Values estimated by a neural network for real and hypothetical materials (not simulated directly).

formula; symmetry; functional; longitudinal e_max [C m⁻²]
Na2ScGaSe4; I-4; ML-r²SCAN+rVV10 and r²SCAN; 0.30
Ca2Mo3O8; P63mc; ML-r²SCAN+U; 0.40
AlLaV2O8; I-4m2; ML-r²SCAN; 0.18
Li2InUS4; I-42m; ML-r²SCAN; 0.41
K2CdGeSe2S2; Fmm2; ML-r²SCAN; 0.21
K7Na8TiSn7P11; R3; ML-r²SCAN+rVV10 and r²SCAN; 0.20
ZrMo3O9; Cc; ML-r²SCAN+U and HSE06; 1.32
ordered CdSe0.2S0.8; R3m; ML-r²SCAN+rVV10 and r²SCAN; 0.36
MgB4ON4; P3m1; ML-r²SCAN; 1.04
Bi3AlO6; Cmc21; ML-r²SCAN; 1.98
SrGe4O9; C2; ML-r²SCAN; 1.15
ordered Sn0.5Ge0.5Se2; Ccc2; ML-r²SCAN+rVV10 and r²SCAN; 0.14
Ag2HgSnTeS3; Cm; ML-r²SCAN+rVV10 and r²SCAN; 0.47
CaBr2As2O7; R32; ML-r²SCAN; 0.11
Ag2TbGaS4; I-4; ML-r²SCAN+rVV10 and r²SCAN; 0.34
Al4Ga2Pb3O12; P21; ML-r²SCAN; 0.54
Sr4BiPO; I4mm; ML-r²SCAN+rVV10 and r²SCAN; 0.57
YAgTeS; Cc; ML-r²SCAN+rVV10 and r²SCAN; 0.35
Hf2ZrPbS2O6; P1; ML-r²SCAN; 1.67
LaMgCuP2; P3m1; ML-r²SCAN; 1.27
YZnCuP2; P3m1; ML-r²SCAN; 0.56
Bi3AsTe6; R3m; ML-r²SCAN+rVV10 and r²SCAN; 0.59
ordered Mg0.5Zn0.5Te; Cm; ML-r²SCAN; 0.08
Rb2NaSbO4; Cmc21; ML-r²SCAN; 0.25